Values estimated by a neural network

monoclinic Ir2ScSr6O12 in C2/m, monoclinic | ML-HSE | estimated band gap E_g 0.28 eV
RbPr3SnCBr8 in R3c | ML-G0W0 with spin-orbit coupling (remark: 4f levels left out) | estimated band gap E_g 3.65 eV
tetragonal Ga7TlAs8S32 in I-4, tetragonal | ML-HSE06+D3 | estimated band gap E_g 2.51 eV
monoclinic CuLi2Rb2Si4O11 in P2_1/m, monoclinic | ML-HSE | estimated band gap E_g 4.47 eV
rhombohedral NbZrONS2 in R3m, rhombohedral | ML-G0W0 with spin-orbit coupling | estimated band gap E_g 1.71 eV
trigonal Hf4Sc2BaSe12 in P-31m, trigonal | ML-HSE | estimated band gap E_g 1.82 eV
orthorhombic InCsBr4 in Pnma, orthorhombic | ML-HSE | estimated band gap E_g 4.17 eV
monoclinic C12H16Te2 in P2_1, monoclinic | ML-HSE | estimated band gap E_g 3.54 eV
tetragonal Bi2VO8P in I-4m2, tetragonal | ML-HSE | estimated band gap E_g 3.97 eV
monoclinic Ga3SbS3 in Cm, monoclinic | ML-G0W0 with spin-orbit coupling | estimated band gap E_g 1.50 eV
Cu(NH3)2Br in C2/c | ML-HSE | estimated band gap E_g 3.62 eV
FeCo7Si2Ge6 in Pccm | ML-HSE | estimated band gap E_g 0.00 eV
orthorhombic Fe3Al3La4Ac2O18 in Pnma, orthorhombic | ML-HSE | estimated band gap E_g 3.44 eV
monoclinic TiGaHgLaO6 in Pc, monoclinic | ML-DD-r²SCANH with spin-orbit coupling | estimated band gap E_g 3.86 eV
Li3As11 in Cm | ML-HSE | estimated band gap E_g 1.16 eV
tetragonal ZrSi3P4 in I-42m, tetragonal | ML-evGW0 | estimated band gap E_g 0.58 eV
triclinic PPtIrO6 in P-1, triclinic | ML-HSE | estimated band gap E_g 1.29 eV
trigonal NdLaO2Te in P3m1, trigonal | ML-HSE (remark: 4f levels left out) | estimated band gap E_g 2.00 eV
rhombohedral Si2Ag3BiSe5 in R-3, rhombohedral | ML-HSE | estimated band gap E_g 1.40 eV
tetragonal Ca2InSiAg3Te2 in P4mm, tetragonal | ML-HSE | estimated band gap E_g 0.00 eV
triclinic Sr5GeP2 in P1, triclinic | ML-HSE | estimated band gap E_g 0.70 eV
orthorhombic thorium oxycarbonate in Pmma, orthorhombic | ML-HSE | estimated band gap E_g 5.93 eV
tetragonal GaBaAsF in P4/nmm, tetragonal | ML-HSE | estimated band gap E_g 0.00 eV
monoclinic WMoNb2SrO10 in P2_1/c, monoclinic | ML-HSEsol | estimated band gap E_g 0.72 eV